Neural-network predictions for possibly hypothetical materials (not calculations)

Within ML-r²SCAN, Sc₅Sn₃ deposited on aluminum nitride (000-1) is found to have an energy per unit interface area of 1.5 J m⁻².
Within ML-r²SCAN, LiBa₂IO₆ [Fm-3m] is found to have a heat of formation of -2.0 eV atom⁻¹.
Within ML-r²SCAN, a crystalline Pt₃ZrN₄/a-ZrO₂ stack, interfacial oxygen 4.5 nm⁻² (remark: a learned potential made the glass; this method failed a lab check) is found to have an eWF of 4.8 eV.
Within ML-HSE06 + spin-orbit coupling, AlAs/GaP on GaP(001) (remark: this method failed a lab check) is found to have a barrier height for holes going from AlAs to GaP of 0.1 eV.
ordered K₀.₆₂₅Na₀.₂₅Li₀.₁₂₅Si [P2₁2₁2₁] was studied in ML-HSE, where its estimated electronic band gap equals 2.2 eV.
Within ML-r²SCAN+rVV10, amorphous zinc boron oxide (B/(Zn+B) = 0.26) (remark: a learned potential made the glass) is found to have an energy of formation of -1.9 eV atom⁻¹.
A neutral missing Hf atom (VHf) in HfO₂ [P4₂/mnm] (hafnium-rich environment) was studied in ML-r²SCAN, where its energy of formation equals 16.5 eV.
Ti₃Cr₄Si₆B₂ [Fm-3m] was studied in ML-r²SCAN, where its free-carrier plasma frequency equals 1.7 eV.
the β-Al₀.₂₅In₀.₅Ga₁.₂₅O₃/β-Al₁.₂₅In₀.₅Ga₀.₂₅O₃ interface, (010) orientation, at the in-plane lattice constant of β-In₀.₂₅Ga₁.₇₅O₃ was studied in an ML model of a dielectric-dependent hybrid + spin-orbit coupling (remark: this method failed a lab check), where its barrier height for holes going from β-Al₀.₂₅In₀.₅Ga₁.₂₅O₃ to β-Al₁.₂₅In₀.₅Ga₀.₂₅O₃ equals 0.3 eV.
Mg4NiSn3 [P4/mmm] was studied in ML-r²SCAN, where its free-carrier plasma frequency equals 7.6 eV.
Within ML-r²SCAN, Zr₄C₂PCl₂ [P6₃/mmc] is found to have a modulus of rigidity (G) of 37 GPa.
the SiGe (Ge content 25%)/silicon interface, (110) orientation, at the in-plane lattice constant of Ge was studied in ML-HSE06 + spin-orbit coupling (remark: this method failed a lab check), where its barrier height for electrons going from Si₀.₇₅Ge₀.₂₅ to Si equals -0.1 eV.
Mo-Co-Ni metallic glass (43 at.% Co and 10 at.% Ni, balance Mo) was studied in ML-r²SCAN (remark: a learned potential made the glass), where its density ρ equals 9.7 g cm⁻³.
Cr₂SiO₆ [Pnnm] was studied in ML-r²SCAN, quasi-harmonic to first order, where its r²SCAN orientation-averaged coefficient of linear thermal expansion at room temperature equals 6 ×10⁻⁶ K⁻¹.
Within ML-r²SCAN with HSE06 band edges, Ta₂Co deposited on 4H-SiC(0001) (remark: this method failed a lab check) is found to have a Schottky barrier height for electrons of 1.2 eV.
P2₁3 iron monosilicide (110) deposited on P6₃/mmc molybdenum disulfide (0001) was studied in ML-r²SCAN+rVV10 with HSE06 band edges, where its barrier height for holes going from FeSi to MoS₂ equals 0.0 eV.
Within ML-r²SCAN, Rb6SrRu5O16 [Pccn] is found to have a heat of formation of -1.5 eV atom⁻¹.
amorphous niobium zirconium magnesium oxide (Nb₀.₈₁Zr₀.₁₂Mg₀.₀₇O₂.₃₃₅) was studied in ML-r²SCAN+rVV10 (remark: a learned potential made the glass), where its Young's modulus (Y) equals 76 GPa.
ML hafnium diselenide on a titanium nitride (110) electrode was studied in ML-r²SCAN+rVV10 with HSE06 band edges (remark: this method failed a lab check), where its Schottky barrier height for electrons equals 0.1 eV.
Within ML-HSE06 + spin-orbit coupling, the InGaAs (In content 31.25%)/AlAsSb (Sb content 6.25%) interface, (001) orientation, at the in-plane lattice constant of InP (remark: this method failed a lab check) is found to have a barrier height for holes going from In₀.₃₁₂₅Ga₀.₆₈₇₅As to AlAs₀.₉₃₇₅Sb₀.₀₆₂₅ of 0.4 eV.
Hf₃Ti₂InGaSi [P2₁/m] was studied in ML-r²SCAN, where its modulus of rigidity (G) equals 75 GPa.
A (100)-oriented surface of CrCo₂Pt₉ [P4/mmm] was studied in ML-r²SCAN, where its surface energy per unit area equals 2.2 J m⁻².
Within ML-r²SCAN+rVV10, the Pm-3m HfRu(100)/R-3c scandium borate (10-14) interface (remark: this method failed a lab check) is found to have a separation work of 1.6 J m⁻².
Within ML-G0W0 with spin-orbit coupling, La₃Y₃Ga₂O₁₂ [R-3] is found to have an estimated electronic band gap of 6.4 eV.
Within ML-r²SCAN, CaZr₂N₃ [Immm] is found to have an estimated electronic band gap of 0.0 eV.
Within ML-r²SCAN, KPaAs2 [R-3m] is found to have an average lattice thermal conductivity κ_L at room temperature without isotope scattering (Boltzmann transport equation, r2SCAN) of 4 W m-1 K-1.
Within ML-r²SCAN, La₅Si₃ deposited on beryllium telluride (001) is found to have an energy per unit interface area of -1.1 J m⁻².
Within ML-r²SCAN, a (10-11)-oriented surface of Mg₂RhAl₃ [R-3m] is found to have a surface energy per unit area of 1.2 J m⁻².
Within ML-r²SCAN+rVV10, BaCa4ZnSbP2Au3 [P21/c] is found to have a heat of formation of -1.0 eV atom⁻¹.
A single Hf ↔ Mn site swap in MnHf₈Te₆ [Pmmn] (charge: 0) was studied in ML-r²SCAN+rVV10, where its ΔE for site exchange of a nearby atom pair equals 1.7 eV.
Within ML-HSE, a-Se-Ge-Ga-Al (22 at.% Ge, 12 at.% Ga and 7 at.% Al, balance Se) (remark: a learned potential made the glass) is found to have an estimated band gap (tail states excluded) of 2.4 eV.
C on O's site in SbO2 [C2/m] (in the growth that favours it most) was studied in ML-r²SCAN+rVV10 with HSE06 band edges (remark: further charges may be stable), where its formation energy with the Fermi level at midgap equals 5.7 eV.